monoclinic Y$_6$FeAs$_2$S$_3$ in C2/m; ML-DFT (r2SCAN); absorption of a small sphere in water (400 to 700 nm) 16.5 μm²/μm³
tetragonal Y$_2$Pd$_3$Ga$_4$Al in P-4m2; ML-DFT (r2SCAN); absorption of a small sphere in water (400 to 700 nm) 25.3 μm²/μm³
tetragonal SrMg$_2$ZrPd$_2$Au$_2$ in P-4m2; ML-DFT (r2SCAN); absorption of a small sphere in water (400 to 700 nm) 24.8 μm²/μm³
tetragonal Zr$_5$B$_2$Rh$_{10}$N$_3$ in P4mm; ML-DFT (r2SCAN); absorption of a small sphere in water (400 to 700 nm) 10.9 μm²/μm³
rhombohedral MgGeSb$_2$ in R-3m; ML-r2SCAN+rVV10; absorption of a small sphere in water (400 to 700 nm) 9.4 μm²/μm³
orthorhombic Ti$_3$NiC in Cmcm; ML-DFT (r2SCAN); absorption of a small sphere in water (400 to 700 nm) 14.8 μm²/μm³
tetragonal Np$_2$Mo$_5$IrSe$_{14}$ in I-4m2; ML-r2SCAN+rVV10; absorption of a small sphere in water (400 to 700 nm) 7.97 μm²/μm³
trigonal LaCrGa$_2$In$_2$ in P-3m1; ML-DFT (r2SCAN); absorption of a small sphere in water (400 to 700 nm) 12.4 μm²/μm³
Hf3Ag4In2 in C2/m; ML-DFT (r2SCAN); absorption of a small sphere in water (400 to 700 nm) 16.6 μm²/μm³
Ca2Pd3Si2 in R3m; ML-DFT (r2SCAN); absorption of a small sphere in water (400 to 700 nm) 27.3 μm²/μm³
VCo3Ni12 in P4/mmm; ML-DFT (r2SCAN); absorption of a small sphere in water (400 to 700 nm) 10.6 μm²/μm³
tetragonal Pd$_2$CuAl in P4/mmm; ML-DFT (r2SCAN); absorption of a small sphere in water (400 to 700 nm) 19.9 μm²/μm³
monoclinic Hf$_2$Au$_3$Ba in P2$_1$/c; ML-DFT (r2SCAN); absorption of a small sphere in water (400 to 700 nm) 20.3 μm²/μm³
tetragonal La$_2$Mn$_3$In$_4$Al in P-4m2; ML-DFT (r2SCAN); absorption of a small sphere in water (400 to 700 nm) 16.3 μm²/μm³
rhombohedral Ta$_3$Nb$_4$Ag$_6$ in R-3m; ML-DFT (r2SCAN); absorption of a small sphere in water (400 to 700 nm) 14.2 μm²/μm³
hexagonal Nb$_4$SnC$_2$S in P-6m2; ML-DFT (r2SCAN); absorption of a small sphere in water (400 to 700 nm) 17.3 μm²/μm³
orthorhombic La$_5$Zr$_2$Co$_3$Ir$_2$Ru$_4$ in Pnnm; ML-DFT (r2SCAN); absorption of a small sphere in water (400 to 700 nm) 11.6 μm²/μm³
orthorhombic Co$_3$Ni$_5$ in Cmmm; ML-DFT (r2SCAN); absorption of a small sphere in water (400 to 700 nm) 12.7 μm²/μm³
tetragonal C$_8$Ag$_2$Y in I4mm; ML-DFT (r2SCAN); absorption of a small sphere in water (400 to 700 nm) 35.2 μm²/μm³
rhombohedral Mn$_2$Nb$_4$V$_6$CrGa$_2$ in R-3m; ML-DFT (r2SCAN); absorption of a small sphere in water (400 to 700 nm) 10.7 μm²/μm³
orthorhombic Na$_2$LaBiRu$_2$N$_2$ in Pmmn; ML-DFT (r2SCAN); absorption of a small sphere in water (400 to 700 nm) 23.3 μm²/μm³
Y4Cu3Ag in Pmmm; ML-DFT (r2SCAN); absorption of a small sphere in water (400 to 700 nm) 30.2 μm²/μm³
orthorhombic Na$_3$SnBi$_2$ in Fmmm; ML-r2SCAN+rVV10; absorption of a small sphere in water (400 to 700 nm) 20.4 μm²/μm³
cubic Ba$_4$MgAl$_3$O$_{12}$ in Im-3m; ML-DFT (r2SCAN); absorption of a small sphere in water (400 to 700 nm) 2.14 μm²/μm³
hexagonal Sr$_2$Pd$_7$Al$_{12}$ in P-6; ML-DFT (r2SCAN); absorption of a small sphere in water (400 to 700 nm) 17.9 μm²/μm³
Sr3Ni4Ir2As6 in Immm; ML-DFT (r2SCAN); absorption of a small sphere in water (400 to 700 nm) 22.9 μm²/μm³
monoclinic La$_3$Si$_7$Ga$_4$ in C2/m; ML-DFT (r2SCAN); absorption of a small sphere in water (400 to 700 nm) 11.3 μm²/μm³
tetragonal Sr$_2$CaNdGe$_6$ in I4mm; ML-DFT (r2SCAN); absorption of a small sphere in water (400 to 700 nm) 17.3 μm²/μm³
monoclinic Ba$_3$ScSnPt$_6$Au$_4$ in Cc; ML-DFT (r2SCAN); absorption of a small sphere in water (400 to 700 nm) 17.5 μm²/μm³
triclinic Ca$_{13}$Pt$_2$ in P-1; ML-DFT (r2SCAN); absorption of a small sphere in water (400 to 700 nm) 65.0 μm²/μm³
tetragonal Li$_3$Mg$_2$Al$_{21}$GeAu$_8$ in P4/n; ML-DFT (r2SCAN); absorption of a small sphere in water (400 to 700 nm) 13.1 μm²/μm³
Chevrel-phase PrMo$_6$S$_8$; ML-DFT (r2SCAN); absorption of a small sphere in water (400 to 700 nm) 7.55 μm²/μm³